{"compound": "Mg2CaCdSe4", "space_group": "I-42m", "system": "Mg on Cd's site, in the growth that favours it most", "method": "ML-r²SCAN+rVV10 with HSE06 band edges", "remark": "further charges may be stable", "formation energy with Fermi level at valence band top (charge +2) [eV]": 0.48}
{"compound": "In3Ga6Fe6Te4As17", "space_group": "#160", "system": "As(Ga), in the growth environment that most promotes this defect", "method": "ML-r²SCAN+rVV10 with HSE06 band edges", "remark": "further charges may be stable", "formation energy with Fermi level at valence band top (charge +2) [eV]": 0.59}
{"compound": "BaSiO3", "space_group": "Pm-3m", "system": "Si vacancy, in the growth that favours it most", "method": "ML-r²SCAN with HSE06 band edges", "remark": "further charges may be stable", "formation energy with Fermi level at valence band top (charge +2) [eV]": 3.32}
{"compound": "aluminum titanate", "space_group": "#63", "system": "vanadium-on-Ti substitution, in the growth environment that most promotes this defect", "method": "ML-r²SCAN with HSE06 band edges", "remark": "further charges may be stable", "formation energy with Fermi level at valence band top (charge +2) [eV]": -2.76}
{"compound": "ZnIn2GeP4", "space_group": "#121", "system": "V(Ge), in the growth environment that most promotes this defect", "method": "ML-r²SCAN with HSE06 band edges", "remark": "further charges may be stable", "formation energy with Fermi level at valence band top (charge +2) [eV]": 1.17}
{"compound": "HgCd2S3", "space_group": "#43", "system": "Cd(Hg), in the growth environment that most promotes this defect", "method": "ML-r²SCAN with HSE06 band edges", "remark": "further charges may be stable", "formation energy with Fermi level at valence band top (charge +2) [eV]": 0.65}
{"compound": "Ag2CdGeSe2S2", "space_group": "#5", "system": "V(Cd), in the growth environment that most promotes this defect", "method": "ML-r²SCAN with HSE06 band edges", "remark": "further charges may be stable", "formation energy with Fermi level at valence band top (charge +2) [eV]": 1.75}
{"compound": "Cd2BeTe3", "space_group": "Cmc21", "system": "interstitial Be, in the growth that favours it most", "method": "ML-r²SCAN+rVV10 with HSE06 band edges", "remark": "further charges may be stable", "formation energy with Fermi level at valence band top (charge +2) [eV]": 0.49}
{"compound": "aluminum nitride", "space_group": "#186", "system": "vanadium-on-Al substitution, in the growth environment that most promotes this defect", "method": "ML-r²SCAN with HSE06 band edges", "remark": "further charges may be stable", "formation energy with Fermi level at valence band top (charge +2) [eV]": -2.77}
{"compound": "Mg3BeTe4", "space_group": "P-43m", "system": "Be on Mg's site, in the growth that favours it most", "method": "ML-r²SCAN+rVV10 with HSE06 band edges", "remark": "further charges may be stable", "formation energy with Fermi level at valence band top (charge +2) [eV]": 0.86}
{"compound": "antimony oxysulfide", "space_group": "#2", "system": "N(O), in the growth environment that most promotes this defect", "method": "ML-r²SCAN+rVV10 with HSE06 band edges", "remark": "further charges may be stable", "formation energy with Fermi level at valence band top (charge +2) [eV]": 2.15}
{"compound": "sulfur", "space_group": "#152", "system": "S(i), in the growth environment that most promotes this defect", "method": "ML-r²SCAN+rVV10 with HSE06 band edges", "remark": "further charges may be stable", "formation energy with Fermi level at valence band top (charge +2) [eV]": 0.95}